# A fitted model's guesses for materials that may not exist (not first-principles results)

Formula & Space group & Functional & Plasma frequency [eV] \\
\hline
YMgPdAu & F-43m & ML-DFT (r2SCAN) & 6.5 \\
F3Rh2Ge3 & P-62m & ML-DFT (r2SCAN) & 3.5 \\
TiOs6Si3 & P2_1/m & ML-DFT (r2SCAN) & 2.6 \\
BaPdInSi2 & I4mm & ML-DFT (r2SCAN) & 4.7 \\
Zn4Pd9Rh9Au2 & P4/mmm & ML-DFT (r2SCAN) & 4.5 \\
Na2V12Ga3C4 & P-4m2 & ML-DFT (r2SCAN) & 2.2 \\
Sr12Mg7NbGe16 & C2/m & ML-DFT (r2SCAN) & 1.4 \\
TaRh5Ge & P4/mmm & ML-DFT (r2SCAN) & 4.9 \\